Properties predicted by machine learning for possibly hypothetical materials (not first-principles results)

[ML-DFT-r2SCAN] film of crystalline ZrC on ZrO2, interfacial oxygen 2 nm⁻² (remark: a learned potential made the glass): work per unit area to separate the interface without relaxation = 4.1 J/m2
[ML-HSE06 + SOC] In0.125Ga0.875As/Hg0.4375Zn0.5625Se0.8125Te0.1875 on Ge(110) (remark: this method failed a lab check): Ev(first layer) - Ev(second layer) = 0.1 eV
[ML-r2SCAN+rVV10 with HSE06 band edges] In2TeS5 in P-1, Br on S's site (remark: further charges may be stable): (+1/0) charge transition level above the VBM = 1.4 eV
[ML-HSE06 + SOC] AlxGa1−xAs (x = 0.8125)–AlxGa1−xAs (x = 0.3125) heterointerface grown on InP(110) (remark: this method failed a lab check): Ev(first layer) - Ev(second layer) = -0.3 eV
[ML-DFT-r2SCAN] (010) orthorhombic Ca2Ni2Ag surface in Immm, no. 71: electron work function = 3.3 eV
[ML-r2SCAN, quasi-harmonic to first order] monoclinic TaNb2O6 in P2_1/c, no. 14: mean linear thermal expansion coefficient at 300 K from r2SCAN = 4 ppm/K
[ML-DFT-r2SCAN] trigonal SrAgCuSiTe4 in P3_1, no. 144: ΔHf = -0.6 eV atom⁻¹
[ML-DFT-r2SCAN] monoclinic La2Cu(SeO3)4 in P2_1/c, no. 14, neutral selenium vacancy, Se-rich conditions: formation energy = 4.3 eV
[ML-DFT-r2SCAN] orthorhombic U2Ir3Si5 in Ibam, no. 72: estimated energy band gap = 0.0 eV
[ML-HSE06, on the structure from HSEsol] monoclinic LuTa2O5N in Pc, no. 7: HSE06 electronic dielectric constant = 5.1
[an ML model of a dielectric-dependent hybrid + SOC] BaSnxTi1−xO3 (x = 0.5)–BaSnO3 heterointerface grown on LaInO3(001) (remark: this method failed a lab check): Ev(first layer) - Ev(second layer) = 0.3 eV
[an ML model of a dielectric-dependent hybrid + SOC] PbTiO3–Ba0.5Sr0.5Zr0.25Hf0.75O3 heterointerface grown on BaHf0.75Ti0.25O3(001) (remark: this method failed a lab check): Ev(first layer) - Ev(second layer) = 1.4 eV
[ML-DFT-r2SCAN] RuIn15Sb16 in I-4m2: intrinsic resistivity at 300 K = 113 uOhm cm
[ML-r2SCAN+rVV10 with HSE06 band edges] NaCl (110)/Cu2CdSiS4 (110) stack, coincidence cell 2: Ev(film) - Ev(substrate) = -2.8 eV
[ML-DFT-r2SCAN] Pt3Bi on amorphous Al2O3 with 7 O/nm² between them (remark: a learned potential made the glass; this method failed a lab check): effective work function = 5.8 eV
[ML-r2SCAN+rVV10 with HSE06 band edges] Ta2Se/1L-MoSi2N4 junction (remark: this method failed a lab check): n-type barrier height = 0.3 eV
[ML-r2SCAN+rVV10] trigonal PbMg2F6 in P-31m, no. 162, 300 K: lattice contribution to thermal conductivity in the isotopically pure limit = 3.1 W/(m·K)
[ML-DFT-r2SCAN] monoclinic Fe3Ni21Ge16 in P2/m, no. 10: elastic shear modulus = 64 GPa
[ML-r2SCAN+rVV10 with HSE06 band edges] ScSi (111) on trigonal La2O3 (0001) (remark: this method failed a lab check): n-type barrier height = 1.5 eV
[ML-HSE06+D3] ScP2S6 in R3: ΔHf = -0.7 eV atom⁻¹
[ML-r2SCAN+rVV10] MgTe (10-10) with a Ba5Ta4O15 (0001) overlayer, coincidence cell 3 (remark: this method failed a lab check): work of separation = 0.5 J/m2
[ML-DFT-r2SCAN] (110) cubic SrCu2Al surface in Fm-3m, no. 225: surface energy per unit area = 0.5 J/m2
[ML-DFT-HSE06] Mg3Ta4SbTe4Se8 in Ima2: estimated energy band gap = 0.1 eV
[ML-DFT-r2SCAN] cubic LaYMgGa in F-43m, no. 216: bulk modulus B0 = 51 GPa